Rough figures, taken from calculations and perturbed at random.

For As substituting for Ge in an amorphous Ti0.50(Si,Ge)0.50 contact film on Si0.5Ge0.5 (sample 7, site 3, 1 Ti and 3 Si neighbors), the approximate r2SCAN (VASP, unrelaxed, k points: 4) electron barrier height shift is -0.1 eV.
Entry for substitutional In on Si site 2 (1 Ti and 4 Si neighbors) in layer 2 of the a-Ti0.50Si0.50/Si interface (sample 23): approximate r2SCAN (VASP, relaxed, spin orbit: False) electron barrier height shift = 0.05 eV.
This section concerns a substitutional gallium impurity at the Si0.5Ge0.5/amorphous Ti0.33(Si,Ge)0.67 junction (sample 4, atomic plane 3, germanium site 4, adjacent to 1 titanium, 1 germanium and 3 silicon atoms), whose electron barrier height shift in approximate HSE06+SOC is 0.46 eV.
Going by approximate r2SCAN (VASP, relaxed), the electron barrier height shift for the Al-on-Si substitution with 6 Ti and 2 Si neighbours in the film of the a-Ti0.50Si0.50-on-Si contact (site 5, sample 6) should be about 0.0 eV.
Going by approximate HSE06+SOC, the electron barrier height shift for substitutional As on Si site 1 (1 Mo and 4 Si neighbors) in layer 1 of the a-Mo0.33Si0.67/Si interface (sample 1) should be about 0.06 eV.
For a system consisting of P_Si on the film side of the a-Ni0.50Si0.50/Si contact (sample 2, site 4, coordinated by 6 Ni), the approximate HSE06+SOC electron barrier height shift is -0.01 eV.
With the approximate HSE06 (VASP, unrelaxed) functional, the electron barrier height shift for P_Si at the a-Ti0.50(Si,Ge)0.50/Si0.5Ge0.5 contact (wide sample 4, layer 5, site 3, nearest neighbors: 4 Si) works out to about -0.5 eV.
Method: approximate HSE06+SOC; property: electron barrier height shift; structure: the B-doped a-Ni0.50Si0.50/Si contact (sample 4, dopant on Si site 1 in plane 4, with 4 Si neighbors); value: about 0.63 eV.
Evaluating the electron barrier height shift for the Ga-doped a-Ti0.50Si0.50/Si contact (sample 1, dopant on Si site 3 in plane 3, with 4 Si neighbors) with approximate r2SCAN (VASP, relaxed) gives 0.29 eV.
